# Predictions of a model fitted to DFT for materials that may not exist (not calculations)

We ran ML-r2SCAN on Zn6Co6Ac [#71] and found that its universal anisotropy is 1.13.